Estimated by a model fitted to DFT

Crystal & Symmetry & System & Functional & Remark & Result \\
\hline
tetragonal ZrSiO$_{4}$ & I4$_{1}$/amd, no. 141 & pair made of P substituting for O and Ag substituting for Si & surrogate HSE06 hybrid DFT & shallow levels aren't counted & transition level below conduction band (+5/+4) 5.88 eV \\
monoclinic HfO$_{2}$ & P2$_{1}$/c, no. 14 & pair made of Ni in an interstitial position and Ba substituting for Hf & surrogate HSE06 hybrid DFT & shallow levels aren't counted & transition level below conduction band (+3/+2) 5.04 eV \\
3C-SiC & F-43m & interstitial Cr next to interstitial F & ML-HSE06 hybrid DFT & shallow levels aren't counted & transition level below conduction band (+1/0) 0.71 eV \\
α-Al2O3 & R-3c & Y on Al's site next to interstitial Co & estimated HSE06 hybrid DFT & shallow levels aren't counted & transition level below conduction band (+1/0) 1.61 eV \\
zinc-blende InP & F-43m & C on P's site next to interstitial vanadium (V, which isn't a vacancy) & ML-estimated HSE06 hybrid DFT & shallow levels aren't counted & transition level below conduction band (+2/+1) 0.62 eV \\
wurtzite BeO & - & pair made of F in an interstitial position and P substituting for O & estimated HSE06 hybrid DFT & shallow levels aren't counted & transition level below conduction band (+4/+3) 9.08 eV \\